| formula | space group | system | method | result |
|---|---|---|---|---|
| U2TiC2 | R3 | - | ML-r²SCAN | modulus of rigidity (G) 74 GPa |
| Hf6MgSc5 | Immm | - | ML-r²SCAN | E_form 0.07 eV/atom |
| langbeinite-type Mg2Mo3O12Tl2 | - | - | ML-r²SCAN | estimated band gap 4.25 eV |
| As(0001) contact to monolayer BiOBr | - | - | ML-r2SCAN+rVV10 | unrelaxed W_sep 0.24 J m⁻² |
| Au2HgIn | Pmmn | - | ML-r2SCAN+rVV10 | modulus of rigidity (G) 15.6 GPa |
| melt-quenched amorphous germanium-silicon-selenium-iodine (10 at.% Ge, 5 at.% Si, 59 at.% Se and 26 at.% I) | - | - | an ML model of a learned potential | mass per unit volume 4.27 g/cm^3 |
| melt-quenched amorphous gallium-silicon-selenium-sulfur (13 at.% Ga, 19 at.% Si, 15 at.% Se and 53 at.% S) | - | - | an ML model of a learned potential | mass per unit volume 2.47 g/cm^3 |
| ordered Hf0.25Ti0.75O2 (20-1) surface | Cm | from the bulk band edges | ML-r2SCAN+rVV10 | ionization energy 7.64 eV |